Estimated by a model fitted to DFT

{"compound": "wurtzite ZnO", "system": "+1 state of mobile interstitial Ti", "method": "ML-HSE06", "migration barrier [eV]": 1.05}
{"compound": "bixbyite Sc2O3", "system": "Fe_Sc with a neighbouring V_Sc with charge -3", "method": "ML-HSE06", "kinetic barrier to long-range diffusion [eV]": 2.22}
{"compound": "SnO", "space_group": "P4/nmm", "system": "Sb migration by the interstitial mechanism, tetragonal, charge +3", "method": "ML-r2SCAN", "hopping barrier for long-range diffusion [eV]": 1.04}
{"compound": "AlAs", "space_group": "F-43m", "system": "Sn migration by the interstitial mechanism, zinc-blende, charge 0", "method": "ML-estimated HSE06", "migration energy [eV]": 1.07}